Surrogate-model predictions

[ML-estimated r2SCAN+rVV10] cubic TbNiSb(110) covered by tetragonal AgInTe2(110): work of separation = 1.37 J m⁻²
[ML-estimated r2SCAN+rVV10] cubic ScPtSb(100) covered by cubic Ti3AlC(100) (remark: this method failed a lab check: work of separation): work of separation = 2.5 J m⁻²
[ML-estimated r2SCAN+rVV10] Fm-3m LaMg3(110) on Cmcm ZrSi2(021): work of separation = 2.44 J m⁻²
[ML-estimated r2SCAN+rVV10] cubic BaSnO3(110) covered by orthorhombic MgB7(010): work of separation = 3.32 J m⁻²
[ML-estimated r2SCAN+rVV10] orthorhombic Ca2Ge(001) covered by tetragonal PtS(112): work of separation = 2.47 J m⁻²
[ML-estimated r2SCAN+rVV10] Ag(111) on MgGa2O4(001) (spinel type) (remark: this method failed a lab check: a work of adhesion's change between two substrates): work of separation = 0.64 J m⁻²
[ML-estimated r2SCAN+rVV10] cubic Li3Sb(100) covered by tetragonal IrO2(100) (remark: this method failed a lab check: work of separation): work of separation = 3.11 J m⁻²
[ML-estimated r2SCAN+rVV10] cubic PdCu3(110) covered by orthorhombic W2C(010): work of separation = 3.78 J m⁻²
[ML-estimated r2SCAN+rVV10] cubic Mo3Si(100) covered by cubic Rh2P(100): work of separation = 5.1 J m⁻²
[ML-estimated r2SCAN+rVV10] tetragonal CaCrO4(110) covered by rhombohedral Ni3C(01-12) (remark: this method failed a lab check: work of separation): work of separation = 1.27 J m⁻²
[ML-estimated r2SCAN+rVV10] rhombohedral MoS2(0001) covered by cubic V3Si(111) (remark: this method failed a lab check: work of separation): work of separation = 1.81 J m⁻²
[ML-estimated r2SCAN+rVV10] tetragonal ZrO2(100) covered by cubic C(100): work of separation = 1.47 J m⁻²
[ML-estimated r2SCAN+rVV10] cubic YRh2(111) covered by cubic TaIr3(111): work of separation = 4.22 J m⁻²
[ML-estimated r2SCAN+rVV10] tetragonal ZrH2(101) covered by cubic Mo(100): work of separation = 3.38 J m⁻²
[ML-estimated r2SCAN+rVV10] hexagonal MoP(10-11) covered by hexagonal YCu5(11-21): work of separation = 3.41 J m⁻²
[ML-estimated r2SCAN+rVV10] orthorhombic TaB(001) covered by rhombohedral LaCuO3(10-14): work of separation = 4.51 J m⁻²
[ML-estimated r2SCAN+rVV10] orthorhombic HfGe2(021) covered by cubic Cu(100): work of separation = 2.54 J m⁻²
[ML-estimated r2SCAN+rVV10] P6/mmm NbB2(10-11) on Cmcm LaRh(010): work of separation = 2.39 J m⁻²
[ML-estimated r2SCAN+rVV10] P63/mmc Lu(10-10) on P-3m1 MgAl2C2(0001) (remark: this method failed a lab check: work of separation): work of separation = 2.22 J m⁻²
[ML-estimated r2SCAN+rVV10] Nb(110) on TaN(001) (rock salt structure) (remark: this method has passed no lab check, and failed one on pairs that react): work of separation = 3.28 J m⁻²
[ML-estimated r2SCAN+rVV10] hexagonal ZnO(0001)A covered by tetragonal WSi2(101) (remark: this method failed a lab check: work of separation): work of separation = 2.23 J m⁻²
[ML-estimated r2SCAN+rVV10] cubic ScS(100) covered by tetragonal Pd4Se(110): work of separation = 2.69 J m⁻²
[ML-estimated r2SCAN+rVV10] cubic Ag(111) covered by cubic ZrB12(100): work of separation = 1.93 J m⁻²
[ML-estimated r2SCAN+rVV10] hexagonal WC(10-11) covered by cubic CoSi2(111): work of separation = 3.66 J m⁻²